Machine-learning estimates, not calculations

{"compound": "monoclinic HfO2", "system": "complex of a Ti atom occupying a Hf site and substitutional W on the Hf sublattice", "method": "ML-predicted HSE06", "remark": "shallow levels aren't counted", "ε(+1/0) referenced to the valence band edge [eV]": 3.45}
{"compound": "4H-SiC", "system": "C on the Si sublattice next to substitutional Te on the C site", "method": "ML-predicted HSE06", "remark": "shallow levels aren't counted", "+1/0 ionization level above the VBM [eV]": 2.16}
{"compound": "monoclinic ZrO2", "system": "Zn at a Zr site next to substitutional Zn on the Zr sublattice", "method": "ML-estimated HSE06", "remark": "shallow levels aren't counted", "0/-1 level, VBM-referenced [eV]": 1.26}
{"compound": "α-Al2O3", "space_group": "R-3c", "system": "Ge on Al's site next to interstitial Ni", "method": "ML-estimated HSE06", "remark": "shallow levels aren't counted", "transition level for +2/+1 relative to the VBM [eV]": 3.48}